Estimated by a model fitted to DFT

crystal	system	functional	result
α-Al2O3	substitutional cadmium on the aluminum sublattice paired with interstitial nickel	ML-predicted HSE06	pair binding energy at total charge +1 1.2 eV
wurtzite AlN	Lu on Al's site next to Sc on Al's site	estimated HSE06	Fermi-level-dependent binding energy at the conduction band's bottom 0.13 eV